A fitted model's guesses for possibly hypothetical materials (not calculations):

ML-r²SCAN+rVV10 gives ordered Cd$_{0.4}$Hg$_{0.6}$GeSe (#5) (remark: without LO-TO splitting) a highest-frequency Γ mode without LO–TO splitting of 255 1/cm.
ML-r2SCAN gives Ba2InO3Cl (P4/nmm) (remark: without LO-TO splitting) a highest-frequency Γ mode without LO–TO splitting of 594 1/cm.
ML-r2SCAN gives MgAl$_2$SeS$_3$ (#1) (remark: without LO-TO splitting) a highest-frequency Γ mode without LO–TO splitting of 447 1/cm.
ML-r²SCAN+U gives Fe$_2$Pt$_2$O$_7$ (#2) (remark: without LO-TO splitting) a highest-frequency Γ mode without LO–TO splitting of 719 1/cm.
ML-r2SCAN gives Li$_3$BiSb$_2$Se$_6$ (#2) (remark: without LO-TO splitting) a highest-frequency Γ mode without LO–TO splitting of 284 1/cm.
ML-r2SCAN predicts that K2CuNbS4 (Fddd) (remark: without LO-TO splitting) has a highest-frequency Γ mode without LO–TO splitting of 449 1/cm.
ML-r2SCAN gives HfTiO4 (P1) (remark: without LO-TO splitting) a highest-frequency Γ mode without LO–TO splitting of 811 1/cm.
ML-r2SCAN gives NaAgBe$_2$F$_6$ (#15) (remark: without LO-TO splitting) a highest-frequency Γ mode without LO–TO splitting of 854 1/cm.
ML-r2SCAN gives Ca$_8$Cl$_9$O$_2$F$_3$ (#12) (remark: without LO-TO splitting) a highest-frequency Γ mode without LO–TO splitting of 517 1/cm.
ML-r²SCAN+rVV10 gives K$_4$FeTe$_3$ (#11) (remark: without LO-TO splitting) a highest-frequency Γ mode without LO–TO splitting of 217 1/cm.
ML-r2SCAN predicts that Cs$_2$NaP$_3$O$_6$S$_3$ (#198) (remark: without LO-TO splitting) has a highest-frequency Γ mode without LO–TO splitting of 1186 1/cm.
ML-r2SCAN predicts that cubic NaNbO$_3$ (remark: without LO-TO splitting) has a highest-frequency Γ mode without LO–TO splitting of 576 1/cm.
ML-r2SCAN gives Sc$_5$Cu$_4$Zn$_6$ (#71) (remark: without LO-TO splitting) a highest-frequency Γ mode without LO–TO splitting of 258 1/cm.
ML-r²SCAN+rVV10 gives SrAgBiO3 (P21/m) (remark: without LO-TO splitting) a highest-frequency Γ mode without LO–TO splitting of 580 1/cm.
ML-r2SCAN gives ordered K$_{0.5}$Li$_{0.5}$NdS$_2$ (#63) (remark: without LO-TO splitting) a highest-frequency Γ mode without LO–TO splitting of 408 1/cm.
ML-r²SCAN+rVV10 predicts that Ba$_2$SrIn$_2$P$_4$ (#12) (remark: without LO-TO splitting) has a highest-frequency Γ mode without LO–TO splitting of 313 1/cm.